Machine-learning estimates

1. In0.0625Al0.125Ga0.8125N–AlN heterointerface, (0001) orientation, at the in-plane lattice constant of GaN: ML-HSE06+SOC (remark: this method failed a lab check) electron barrier from the first layer into the second 1.41 eV
2. Sn–Ge0.875Sn0.125 heterointerface, (001) orientation, at the in-plane lattice constant of Ge: ML-HSE06+SOC (remark: this method failed a lab check) electron barrier from the first layer into the second -0.17 eV
3. In0.125Al0.5625Ga0.3125As0.9375P0.0625–Al0.1875Ga0.8125As heterointerface, (110) orientation, at the in-plane lattice constant of Ge: ML-HSE06+SOC (remark: this method failed a lab check) electron barrier from the first layer into the second -0.14 eV
4. InAs0.9375P0.0625–InP heterointerface, (001) orientation, at the in-plane lattice constant of InP: ML-HSE06+SOC (remark: this method failed a lab check) electron barrier from the first layer into the second 0.45 eV
5. In0.1875Ga0.8125As0.5Sb0.5/GaP0.25Sb0.75 on AlAs(001): ML-HSE06+SOC (remark: this method failed a lab check) electron barrier from the first layer into the second 0.17 eV
6. In0.6875Ga0.3125P–In0.1875Al0.8125As heterointerface, (001) orientation, at the in-plane lattice constant of GaP: ML-HSE06+SOC (remark: this method failed a lab check) electron barrier from the first layer into the second -0.17 eV
7. In0.875Al0.125As–AlAs0.1875Sb0.8125 heterointerface, (110) orientation, at the in-plane lattice constant of GaSb: ML-HSE06+SOC (remark: this method failed a lab check) electron barrier from the first layer into the second 1.28 eV
8. Al0.5625Ga0.4375As0.9375Sb0.0625/InP on InP(001): ML-HSE06+SOC (remark: this method failed a lab check) electron barrier from the first layer into the second -0.43 eV
9. In0.375Al0.625P–GaAs0.9375Sb0.0625 heterointerface, (001) orientation, at the in-plane lattice constant of In0.0625Ga0.9375As: ML-HSE06+SOC (remark: this method failed a lab check) electron barrier from the first layer into the second -0.11 eV
10. In0.6875Ga0.3125As0.5625P0.4375–Cd0.0625Mg0.9375S0.8125Te0.1875 heterointerface, (001) orientation, at the in-plane lattice constant of InP: ML-HSE06+SOC (remark: this method failed a lab check) electron barrier from the first layer into the second 1.01 eV
11. GaAs0.5P0.5–In0.25Al0.75As0.4375Sb0.5625 heterointerface, (001) orientation, at the in-plane lattice constant of GaP0.9375Sb0.0625: ML-HSE06+SOC (remark: this method failed a lab check) electron barrier from the first layer into the second -0.60 eV
12. Al0.1875Ga0.8125As–GaAs heterointerface, (001) orientation, at the in-plane lattice constant of GaAs0.6875Sb0.3125: ML-HSE06+SOC (remark: this method failed a lab check) electron barrier from the first layer into the second -0.14 eV
13. In0.375Ga0.625P/Si0.25Ge0.75 on GaAs(001): ML-HSE06+SOC (remark: this method failed a lab check) electron barrier from the first layer into the second -0.23 eV
14. Si0.9375Sn0.0625/In0.125Al0.875As on Si(001): ML-HSE06+SOC (remark: this method failed a lab check) electron barrier from the first layer into the second 0.21 eV
15. In0.4375Ga0.5625As–In0.625Al0.375P0.5Sb0.5 heterointerface, (001) orientation, at the in-plane lattice constant of InP: ML-HSE06+SOC (remark: this method failed a lab check) electron barrier from the first layer into the second 0.82 eV
16. In0.1875Al0.8125As0.3125P0.6875–ZnS0.625Se0.125Te0.25 heterointerface, (001) orientation, at the in-plane lattice constant of GaAs: ML-HSE06+SOC (remark: this method failed a lab check) electron barrier from the first layer into the second 0.12 eV
17. In0.5Ga0.5P–InP heterointerface, (001) orientation, at the in-plane lattice constant of InP: ML-HSE06+SOC (remark: this method failed a lab check) electron barrier from the first layer into the second -0.18 eV
18. In0.3125Ga0.6875P/AlAs0.75P0.25 on GaAs(110): ML-HSE06+SOC (remark: this method failed a lab check) electron barrier from the first layer into the second -0.16 eV
19. ZnS0.8125Te0.1875–Cd0.8125Mg0.1875S heterointerface, (001) orientation, at the in-plane lattice constant of GaSb: ML-HSE06+SOC (remark: this method failed a lab check) electron barrier from the first layer into the second -0.23 eV
20. In0.5625Al0.4375As/AlSb on In0.125Al0.875Sb(001): ML-HSE06+SOC (remark: this method failed a lab check) electron barrier from the first layer into the second 0.97 eV
21. In0.5625Al0.4375As0.9375Sb0.0625–ZnS0.375Te0.625 heterointerface, (110) orientation, at the in-plane lattice constant of InAs0.3125P0.6875: ML-HSE06+SOC (remark: this method failed a lab check) electron barrier from the first layer into the second 0.35 eV
22. InAs–In0.625Ga0.375As0.8125P0.1875 heterointerface, (001) orientation, at the in-plane lattice constant of InP: ML-HSE06+SOC (remark: this method failed a lab check) electron barrier from the first layer into the second 0.19 eV
23. In0.1875Ga0.8125P–Al0.4375Ga0.5625As heterointerface, (001) orientation, at the in-plane lattice constant of GaAs: ML-HSE06+SOC (remark: this method failed a lab check) electron barrier from the first layer into the second 0.17 eV
24. Al0.3125Ga0.6875P–In0.3125Al0.5Ga0.1875P heterointerface, (001) orientation, at the in-plane lattice constant of GaAs: ML-HSE06+SOC (remark: this method failed a lab check) electron barrier from the first layer into the second 0.09 eV
25. CdSe/Cd0.3125Mg0.6875Se0.5Te0.5 on InAs(001): ML-HSE06+SOC (remark: this method failed a lab check) electron barrier from the first layer into the second 1.03 eV
26. In0.5Al0.3125Ga0.1875As–Zn0.125Cd0.5Mg0.375S heterointerface, (001) orientation, at the in-plane lattice constant of InP: ML-HSE06+SOC (remark: this method failed a lab check) electron barrier from the first layer into the second 0.15 eV
27. Si/Si0.40625Ge0.59375 on Si0.5Ge0.5(001): ML-HSE06+SOC (remark: this method failed a lab check) electron barrier from the first layer into the second 0.51 eV
28. In0.125Ga0.875As–Al0.6875Ga0.3125As0.3125Sb0.6875 heterointerface, (001) orientation, at the in-plane lattice constant of GaSb: ML-HSE06+SOC (remark: this method failed a lab check) electron barrier from the first layer into the second 1.10 eV
29. Hg0.375Zn0.375Cd0.25S0.125Se0.5625Te0.3125/In0.4375Al0.5625As0.5625Sb0.4375 on CdS0.5625Te0.4375(110): ML-HSE06+SOC (remark: this method failed a lab check) electron barrier from the first layer into the second 0.74 eV
30. In0.125Ga0.875N/In0.3125Al0.6875N on In0.375Al0.625N(0001): ML-HSE06+SOC (remark: this method failed a lab check) electron barrier from the first layer into the second 0.24 eV
31. Si0.875Sn0.125/Si0.75Ge0.25 on Ge(110): ML-HSE06+SOC (remark: this method failed a lab check) electron barrier from the first layer into the second 0.00 eV
32. In0.75Al0.1875Ga0.0625As0.75Sb0.25–InAs0.75Sb0.25 heterointerface, (110) orientation, at the in-plane lattice constant of InAs: ML-HSE06+SOC (remark: this method failed a lab check) electron barrier from the first layer into the second -0.19 eV